Surrogate-model predictions

Task: estimate the ML-estimated r2SCAN+rVV10 result for the Ti8Se3(20-1)/Cu(100) interface.
Answer: work of separation (WoS) 3.53 J/m2

Q: What does ML-estimated r2SCAN+rVV10 give for Fm-3m Ir(110) on Fdd2 Au2O3(010) (remark: this method failed a lab check: work of separation)?
A: The work of separation (WoS) is 3.46 J/m2.

Task: estimate the ML-estimated r2SCAN+rVV10 result for P21/c Pt5Se4(001) on Cmcm HfTe5(021).
Answer: work of separation (WoS) 0.48 J/m2

Q: What does ML-estimated r2SCAN+rVV10 give for the CoPt(100)/SrPd5(0001) interface?
A: The work of separation (WoS) is 3.79 J/m2.